Properties predicted by machine learning for possibly hypothetical materials.

At the ML-r²SCAN+U level, FeLiF4 in P21/c shows a conduction-band effective mass of 40 m_e.

At the ML-r²SCAN+rVV10 level, MnCeBaSe4 in P-1 shows an E_f of -1.74 eV per atom.

At the ML-r²SCAN+rVV10 level, amorphous tellurium lead oxide (Pb/(Te+Pb) = 0.42) (remark: a learned potential made the glass) shows a tensile modulus of 31.2 GPa.

According to ML-r2SCAN meta-GGA, Ca7Zr4Al4Ge7As in P1 has a bulk modulus of 68 GPa.

At the ML-r²SCAN+rVV10 level, the (01-12) surface of Cs3AgS2 in R-3c (from the bulk band edges) shows an IP of 3.00 eV.

At the ML-r2SCAN meta-GGA level, one scandium and one titanium atom with their lattice sites swapped in Mn5Ti2Sc in I4/mmm (charge: 0) shows an antisite pair formation energy (nearby sites) of 0.00 eV.

At the ML-r2SCAN meta-GGA level, Cu4Co3Sc2 in Fmmm shows an E_f of -0.15 eV per atom.

At the ML-HSE06+SOC level, the junction between Hg0.25Cd0.75S0.8125Se0.1875 and GaP0.25As0.75, pseudomorphic on InP(001) (remark: this method failed a lab check) shows a valence band offset (Hg0.25Cd0.75S0.8125Se0.1875 relative to GaAs0.75P0.25) of -1.06 eV.

According to ML-r²SCAN+rVV10, amorphous tellurium tin phosphorus oxide (Sn/(Te+Sn+P) = 0.19, P/(Te+Sn+P) = 0.06) (remark: a learned potential made the glass) has a tensile modulus of 51.6 GPa.

At the ML-r²SCAN+rVV10 level, GeAsTe(1 0 0) surface in C2/m shows a work function φ of 4.55 eV.

According to an ML model of a learned potential, amorphous S-Te-Ge-As (34 at.% Te, 20 at.% Ge and 3 at.% As, balance S) has a mass density (ρ) of 3.86 g/cm^3.

At the ML-r2SCAN meta-GGA level, Au5AgSb6 in C2/m shows a shear modulus μ of 21.2 GPa.

At the ML-r²SCAN with HSE06's shift level, amorphous BAlSiON (25.6 at.% B, 16.6 at.% Al, 2.7 at.% Si, 28.1 at.% O and 27 at.% N) (remark: a learned potential made the glass; this method failed a lab check) shows an estimated E_Tauc of 4.91 eV.

At the ML-r2SCAN meta-GGA level, Ta2TlRb3Cs2O8(1 0 0) surface in P1 shows a specific surface energy of 0.24 J/m².

At the ML-HSE06+SOC level, the junction between Zn0.5Hg0.5S and AlP, pseudomorphic on GaAs(110) (remark: this method failed a lab check) shows a conduction band offset (AlP relative to Hg0.5Zn0.5S) of 0.76 eV.

According to ML-HSE06 hybrid DFT, Mg6FeO7 in R-3 has an optical permittivity ε_opt of 3.23.